These calculated values have been blurred a little, so none is exact

- hexagonal La2O3, Al on La's site next to a vacancy of O: approximate HSE06 transition level below conduction band (+1/0) 1.26 eV
- Hf0.5Zr0.5O2 in hafnia's polar orthorhombic form, with Hf and Zr in alternate (001) planes, Al substituting for Zr paired with Y at a Zr site: approximate HSE06 (remark: the host may rearrange around Al_Zr–Y_Zr(+1)) thermodynamic charge transition level (+1/0) from the valence band 0.66 eV
- litharge-type SnO, complex of an In_Sn substitution and indium in place of one tin atom: approximate HSE06 binding energy (positive if they attract) (Fermi level at the valence band's top) 1.02 eV
- 2H-MoS2 in P63/mmc, Se on S's site next to a vacancy of S: approximate HSE06 (remark: Se_S–v_S(-1) has its parts in two layers) location of ε(0/-1) above the valence band edge 0.58 eV
- m-HfO2, Cu interstitial beside a Sc_Hf substitution: approximate HSE06 transition level for +2/+1 relative to the VBM 0.79 eV
- tetragonal rutile SnO2, nearest-neighbor pair of zinc substituting for tin and niobium replacing a tin atom: approximate HSE06 energy of the +1/0 transition above the valence band top 0.39 eV
- wurtzite GaN, one S atom in place of a host N atom in the first coordination shell of a single N vacancy: approximate HSE06 (remark: S_N–v_N(+4) may not be converged; at or just beyond a band edge in HSE06) thermodynamic charge transition level (+4/+2) from the valence band -0.27 eV
- wurtzite BeO in P63mc, nearest-neighbor pair of a Be vacancy and a vacant Be site: approximate HSE06 (remark: v_Be–v_Be can rearrange into a lower defect) fixed-charge binding energy for v_Be(-1) + v_Be(0) → v_Be–v_Be(-1) 0.55 eV
- bulk hexagonal BN, C on N's site next to a vacancy of B: approximate HSE06 (remark: C_N–v_B(0) can rearrange into a lower defect; C_N–v_B can rearrange into a lower defect; v_B can rearrange into a lower defect) binding energy for all-neutral constituents 1.92 eV
- YOF in R-3m, diffusing Ta interstitials in the +5 charge state, rhombohedral: approximate r2SCAN (remark: In r2SCAN a form with the displaced host atom further from the guest, or the host further rearranged, lies up to 0.3 eV below the lowest compact form; In r2SCAN the search met a form with two or more host atoms on other elements' sites, 3.6 eV under the path's top; The r2SCAN search in 96 sites also met a path whose top is at only about 2.0 eV) migration barrier (within the (0 0 1) plane) 2.73 eV
- zinc-blende GaAs, complex of the In_Ga substitutional defect and the As_Ga substitutional defect at nearest-neighbour separation: approximate HSE06 +1/0 charge-state transition energy above the VBM 1.15 eV
- low quartz (SiO2), C_O substitution paired with a H atom at an interstitial site: approximate HSE06 (0/-1) level measured from the valence band maximum 5.08 eV
- beta-Ga2O3, complex of a Ga vacancy and the O vacancy: approximate HSE06 (remark: a lower state of v_Ga–v_O(+2) may be missing; v_Ga–v_O can rearrange into a lower defect; v_Ga can rearrange into a lower defect) defect-pair binding energy for v_Ga(0) + v_O(+2) → v_Ga–v_O(+2) 2.35 eV
- zinc-blende SiGe, vacancy of Ge next to a vacancy of Si, an ordered alloy: approximate HSE06 (remark: v_Ge–v_Si can rearrange into a lower defect; v_Ge(-3) can rearrange into a lower defect) pair binding energy for a Fermi level at the conduction band's bottom 1.18 eV
- zinc(II) oxide, vanadium hopping between interstitial positions, q=+3, unpaired electrons: 2: approximate r²SCAN (remark: In r2SCAN a form with the displaced host atom further from the guest, or the host further rearranged, lies up to 0.3 eV below the lowest compact form) migration barrier (in all three dimensions) 1.38 eV
- cubic BAs in F-43m, silicon replacing a boron atom paired with silicon on the boron site: approximate HSE06 ε(+1/0) − E_V 1.19 eV
- α-Al2O3, Si atom occupying an Al site beside C in place of one O atom: approximate HSE06 ε(+3/+2) − E_V 2.06 eV
- wurtzite AlN, substitutional B on the Al site as a nearest neighbour of one O atom in place of a host N atom: approximate HSE06 association energy for B_Al(0) + O_N(0) → B_Al–O_N(0) 1.34 eV
- diamond-cubic Ge in Fd-3m, vacancy on the Ge sublattice next to an interstitial O atom: approximate HSE06 binding energy associated with v_Ge(0) + O_i(0) → v_Ge–O_i(0) 1.43 eV
- monoclinic ZrO2, Cl on the O site paired with Nb substituting for Zr: approximate HSE06 binding energy (positive if they attract) (Cl_O(+1) + Nb_Zr(+1) → Cl_O–Nb_Zr(+2)) -0.54 eV
- 3C-SiC, P substituting for Si with a vacant C site as its nearest neighbour: approximate HSE06 thermodynamic charge transition level (+1/0) from the valence band 2.39 eV
- fluorite CaF2, O on F's site next to O on F's site: approximate HSE06 E_C − ε(+1/0) 4.92 eV
- beta-Si3N4 in P63/m, Mg on Si's site next to Mg on Si's site: approximate HSE06 (remark: Mg_Si–Mg_Si(-4) may not be converged) transition level above valence band (-3/-4) 3.33 eV
- cubic Sc2O3 in Ia-3, extra, interstitial H atom paired with a H atom at an interstitial site: approximate HSE06 energy of the 0/-2 transition above the valence band top 4.36 eV